Estimated by a model fitted to DFT

We ran ML-estimated HSE on Fe on Al's site next to Ge on Al's site in wurtzite AlN (space group P63mc) and found that its binding energy (positive if they attract) (Fe_Al(-1) + Ge_Al(+1) → Fe_Al–Ge_Al(0)) is 0.62 eV.
When C_{As}-In_{Ga} in zincblende GaAs (space group F-43m) is calculated with ML-HSE, the binding energy (positive if they attract) (C_As(-1) + In_Ga(0) → C_As–In_Ga(-1)) is 0.07 eV.